# Machine-learning estimates for known or invented materials (not calculations)

With ML-r2SCAN+rVV10, we obtain for Ca4HfMgSn2Te11 (Pnma) a hole effective mass along [001] of 1.46 m_e.
With ML-r2SCAN+rVV10, we obtain for the MoO3 (100) [Pnma]/ZnWO4 (010) [P2/c] interface a dipole-induced potential shift at the interface of -0.19 eV.
Calculations on Y5Sc2Si6Ag8Au2 (P1) with ML-PBEsol yield a density of states at the Fermi energy of 0.362 per eV per atom.
With ML-r2SCAN, we obtain for BaIrP (Cmce) an estimated band gap in the presence of spin-orbit coupling of 0.00 eV.
With ML-r2SCAN, we obtain for Hf2O2C (P63/mmc) (at 300 K) an upper cut-off frequency enclosing 90% of the integrated spectral thermal conductivity κ(ω) of 220 cm^-1.
Calculations on ZrMn6Ge6 (P6/mmm) with ML-r2SCAN yield a lowest unscreened intraband plasma energy over electric-field directions of 1.64 eV.
With ML-r2SCAN, we obtain for Bi2Au2Al (P4/mbm) a ħω of the lowest plasmon of 11.6 eV.
Calculations on BaMg2Zr2O7 (I2_12_12_1) with ML-r2SCAN yield a zero-point vibrational energy of 63.1 meV/atom.